Machine-learning estimates, not calculations

[ML-r²SCAN+rVV10] cubic YH2(111)/D019 Ti3Al(0001) junction: ideal work of separation = 2.32 J m-2